In place of calculations or measurements, all entries below give a machine-learned model's estimate of what the named method would yield. Some random noise has been added.

Within the ML-r²SCAN approximation, the segregation energy (negative when the best interface site is more stable than a site inside the semiconductor) for Zn at an interstitial site at the interface of Pd₂Si on SiGe (110) (remark: an idealized interface) takes the value -2.64 eV.
We report the ML-HSE06 association energy (neutral pair from neutral constituents, positive = bound) for a nearest-neighbor Cu_i–Ru_Sr pair in tetragonal strontium titanate (I4/mcm, #140) as 2.0 eV.
With ML-r²SCAN, the interface segregation energy for P at a site normally held by Si at the interface that Si (100) forms with NiGe (remark: an idealized interface) is -1.15 eV.
Result for a pair made of an As-for-C substitution and a H-for-C substitution (As_C–H_C) in 3C-SiC, ML-HSE06 level, pairing energy (energy cost of separating the pair) for neutral pair from neutral constituents: about 2.8 eV.
Modelling the complex formed by a Mg atom occupying a Cu lattice site and a missing Cu atom (Mg$_{Cu}$–v$_{Cu}$) in cubic Cu$_2$O (Pn$\bar{3}$m) with ML-HSE06, one finds that the binding energy (positive if they attract) (between neutral defects) is about 2.8 eV.
Q: What is the ML-r²SCAN segregation energy (best interface site versus semiconductor bulk, negative values favour pile-up) for interstitial N at the interface between YGa₆ and Si (111) (remark: an idealized interface)? A: -2.7 eV.
In this work, the binding energy of the complex for neutral defects (energy released on pairing) for the (Cu_Si–Nb_Si) defect complex in zircon (ZrSiO4) at the ML-HSE06 level is 4.76 eV.
The ML-HSE06 result for the binding energy (positive if they attract) (between neutral defects) of a Re–vacancy defect pair (Re_In–V_Zn) in InGaZnO4 (P2/m, monoclinic, an ordered alloy) is 2.06 eV.
The ML-r²SCAN result for the best-site segregation energy of Ti₃Pd₅ on Si (110) with substitutional S at the interface (remark: an idealized interface) is -2.01 eV.
Within the ML-HSE06 approximation, the binding energy (positive if they attract) (between neutral defects) for the lanthanum-fluorine pair (La_Zn–F_i) in cubic zinc(II) selenide takes the value about 3.30 eV.
In the ML-HSE06 description of Sn on Si's site next to interstitial N in zinc-blende SiGe (F-43m, an ordered alloy), the binding energy of the complex for neutral pair from neutral constituents (positive = bound) is about 0.4 eV.
For the complex formed by a vanadium interstitial and a tin-on-germanium substitution in α-quartz GeO2 (P3121), the ML-HSE06 binding energy of the complex for neutral defects (positive means attraction) is 0.9 eV.
Within the ML-r²SCAN approximation, the impurity-modified work of separation for Ti (0001)/AlF₃ (011̄2) with B at 0.85 monolayer coverage between film and substrate (remark: not checked against measurements) takes the value 0.8 J m-2.
The table lists the ML-r²SCAN+rVV10 work of separation for an interface holding an amount of O equivalent to 1/4 ML between Co (0001) and WO₃ (001) (remark: this method failed a lab check: a work of adhesion's change between two substrates) as 0.8 J m-2.
The E_b (positive means attraction) for neutral defects for substitutional C on the O site adjacent to substitutional P on the Ti site in tetragonal SrTiO3, according to ML-HSE06, is 3.3 eV.
With exchange and correlation described by ML-HSE06, the Eb (neutral defects, energy released on pairing) for Mn at the Ge position complexed with Au at the Ge position in zinc-blende Si₀.₅Ge₀.₅ (ordered alloy) is 0.2 eV.
